Estimates from a network trained on simulations for possibly hypothetical materials:

With ML-r2SCAN, we obtain for distrontium stannate (space group Cmce, no. 64) an ion-clamped dielectric constant of 3.62.